the interface of GaSb0.75As0.25 with InP, coherently strained to (001)-oriented GaSb was studied in ML-HSE06 + SOC (remark: this method failed a lab check), where its CBM of the second layer relative to the first layer equals -0.1 eV.
Within ML-HSE06 + SOC, GaAs0.9375P0.0625/In0.5625Al0.4375As0.4375P0.5625 on GaAs(001) (remark: this method failed a lab check) is found to have a CBM of the second layer relative to the first layer of 0.2 eV.
Within ML-HSE06 + SOC, the interface of AlSb0.5As0.5 with GaSb0.75As0.25, coherently strained to (001)-oriented InP (remark: this method failed a lab check) is found to have a CBM of the second layer relative to the first layer of -0.2 eV.
Within ML-HSE06 + SOC, the interface of Ga0.75In0.25As with Al0.5In0.5As, coherently strained to (110)-oriented GaAs (remark: this method failed a lab check) is found to have a CBM of the second layer relative to the first layer of 0.2 eV.
the interface of MgSe0.625S0.375 with In0.25Ga0.75P0.5Sb0.5, coherently strained to (110)-oriented Si was studied in ML-HSE06 + SOC (remark: this method failed a lab check), where its CBM of the second layer relative to the first layer equals -0.3 eV.
the interface of In0.3125Ga0.6875P0.1875Sb0.8125 with GaSb0.125As0.875, coherently strained to (001)-oriented GaSb was studied in ML-HSE06 + SOC (remark: this method failed a lab check), where its CBM of the second layer relative to the first layer equals -0.5 eV.
the interface of Ga0.6875Al0.3125As with In0.4375Al0.5Ga0.0625As, coherently strained to (001)-oriented GaAs was studied in ML-HSE06 + SOC (remark: this method failed a lab check), where its CBM of the second layer relative to the first layer equals -0.1 eV.
Within ML-HSE06 + SOC, the interface of In0.3125Ga0.6875As0.75Sb0.25 with In0.625Ga0.375As0.9375Sb0.0625, coherently strained to (001)-oriented GaAs (remark: this method failed a lab check) is found to have a CBM of the second layer relative to the first layer of -0.3 eV.
the interface of Cd0.5Zn0.5Se with Ga0.3125In0.6875As, coherently strained to (001)-oriented InP was studied in ML-HSE06 + SOC (remark: this method failed a lab check), where its CBM of the second layer relative to the first layer equals -0.4 eV.
the interface of Ge0.40625Si0.59375 with Ge, coherently strained to (001)-oriented Si0.5Ge0.5 was studied in ML-HSE06 + SOC (remark: this method failed a lab check), where its CBM of the second layer relative to the first layer equals 0.3 eV.
the interface of Ga0.875Al0.125As with Ga0.5Al0.5As, coherently strained to (001)-oriented InP was studied in ML-HSE06 + SOC (remark: this method failed a lab check), where its CBM of the second layer relative to the first layer equals 0.4 eV.
Within ML-HSE06 + SOC, Al0.0625Ga0.9375As0.5625Sb0.4375/Cd0.1875Mg0.8125S0.4375Se0.5625 on AlAs0.25Sb0.75(001) (remark: this method failed a lab check) is found to have a CBM of the second layer relative to the first layer of 0.4 eV.
the interface of Si with Ge0.40625Si0.59375, coherently strained to (110)-oriented Ge was studied in ML-HSE06 + SOC (remark: this method failed a lab check), where its CBM of the second layer relative to the first layer equals 0.2 eV.
the interface of Ga0.125Al0.875N with In0.1875Al0.25Ga0.5625N, coherently strained to (0001)-oriented AlN was studied in ML-HSE06 + SOC (remark: this method failed a lab check), where its CBM of the second layer relative to the first layer equals -1.5 eV.
Within ML-HSE06 + SOC, the interface of Sn0.09375Ge0.90625 with Ge0.34375Si0.65625, coherently strained to (110)-oriented GaAs (remark: this method failed a lab check) is found to have a CBM of the second layer relative to the first layer of -0.1 eV.
Within ML-HSE06 + SOC, In0.375Al0.625Sb/In0.0625Al0.8125Ga0.125As0.625Sb0.375 on InP(001) (remark: this method failed a lab check) is found to have a CBM of the second layer relative to the first layer of 0.1 eV.
GaSb/GaAs on GaAs(110) was studied in ML-HSE06 + SOC (remark: this method failed a lab check), where its CBM of the second layer relative to the first layer equals 0.1 eV.
the interface of GaAs with In0.0625Ga0.9375As0.875P0.125, coherently strained to (001)-oriented InP was studied in ML-HSE06 + SOC (remark: this method failed a lab check), where its CBM of the second layer relative to the first layer equals 0.0 eV.
Within ML-HSE06 + SOC, the interface of Ga0.5In0.5As with In0.3125Al0.6875As0.5625Sb0.4375, coherently strained to (110)-oriented AlP0.3125Sb0.6875 (remark: this method failed a lab check) is found to have a CBM of the second layer relative to the first layer of 1.0 eV.
Within ML-HSE06 + SOC, the interface of Ga0.25Al0.75As with Ge, coherently strained to (001)-oriented Al0.25Ga0.75As (remark: this method failed a lab check) is found to have a CBM of the second layer relative to the first layer of -0.1 eV.
Within ML-HSE06 + SOC, CdS0.8125Se0.1875/Hg0.375Cd0.625S0.875Te0.125 on InP(001) (remark: this method failed a lab check) is found to have a CBM of the second layer relative to the first layer of -0.4 eV.
the interface of Cd0.6875Zn0.3125Se with Ga0.375In0.625As, coherently strained to (001)-oriented InP was studied in ML-HSE06 + SOC (remark: this method failed a lab check), where its CBM of the second layer relative to the first layer equals -0.2 eV.
the interface of Ge0.90625Si0.09375 with AlP0.125As0.875, coherently strained to (001)-oriented Al0.8125Ga0.1875P was studied in ML-HSE06 + SOC (remark: this method failed a lab check), where its CBM of the second layer relative to the first layer equals -0.3 eV.
Within ML-HSE06 + SOC, the interface of Ga0.3125In0.6875As with Ge, coherently strained to (001)-oriented In0.125Ga0.875As (remark: this method failed a lab check) is found to have a CBM of the second layer relative to the first layer of 0.4 eV.
In0.5625Al0.4375As0.75Sb0.25/In0.25Al0.75As on InAs(001) was studied in ML-HSE06 + SOC (remark: this method failed a lab check), where its CBM of the second layer relative to the first layer equals 0.3 eV.
Within ML-HSE06 + SOC, the interface of Ga0.5625In0.4375Sb with Ga0.5625Al0.4375Sb, coherently strained to (001)-oriented InAs0.6875Sb0.3125 (remark: this method failed a lab check) is found to have a CBM of the second layer relative to the first layer of 0.5 eV.
the interface of Ga0.3125In0.6875P with Al0.5625Ga0.4375As0.9375Sb0.0625, coherently strained to (001)-oriented InP was studied in ML-HSE06 + SOC (remark: this method failed a lab check), where its CBM of the second layer relative to the first layer equals 0.4 eV.
the interface of Al0.875In0.125N with In0.0625Al0.1875Ga0.75N, coherently strained to (10−10)-oriented GaN was studied in ML-HSE06 + SOC (remark: this method failed a lab check), where its CBM of the second layer relative to the first layer equals -0.5 eV.
In0.5Ga0.5P/In0.3125Ga0.6875As on Al0.5625Ga0.4375As(110) was studied in ML-HSE06 + SOC (remark: this method failed a lab check), where its CBM of the second layer relative to the first layer equals -0.4 eV.
Within ML-HSE06 + SOC, the interface of In0.375Al0.625P0.9375Sb0.0625 with In0.0625Al0.5Ga0.4375As0.8125P0.1875, coherently strained to (001)-oriented GaAs (remark: this method failed a lab check) is found to have a CBM of the second layer relative to the first layer of 0.2 eV.
the interface of Ge0.46875Si0.53125 with Ga0.875Al0.125As, coherently strained to (110)-oriented GaAs was studied in ML-HSE06 + SOC (remark: this method failed a lab check), where its CBM of the second layer relative to the first layer equals 0.2 eV.
the interface of Ga0.6875Al0.3125As with Ga0.5Al0.5As, coherently strained to (110)-oriented InP was studied in ML-HSE06 + SOC (remark: this method failed a lab check), where its CBM of the second layer relative to the first layer equals 0.2 eV.